BaSbSe(BSe₃) in No. 62
functional: ML-r2SCAN
estimated energy band gap: 2.00 eV